Machine-learning estimates, not calculations

film of YSe (100) [Fm-3m] on Ba2ZnAs2 (110) [Ibam] by estimated r²SCAN+rVV10 (remark: this method failed a lab check: work of separation) => work per unit area to separate the interface into two free surfaces 0.48 J m-2
film of Cu2GeTe3 (101) [Imm2] on CaMg2Bi2 (0001) [P-3m1] by estimated r²SCAN+rVV10 (remark: this method failed a lab check: work of separation) => work per unit area to separate the interface into two free surfaces 0.76 J m-2
film of Hf2Si (101) [I4/mcm] on BPO4 (100) [I-4] by estimated r²SCAN+rVV10 (remark: this method failed a lab check: work of separation) => work per unit area to separate the interface into two free surfaces 0.88 J m-2
film of LaGa2 (10-12) [P6/mmm] on InGaSb2 (100) [P-4m2] [zincblende (110)] by estimated r²SCAN+rVV10 (remark: this method failed a lab check: work of separation) => work per unit area to separate the interface into two free surfaces 1.49 J m-2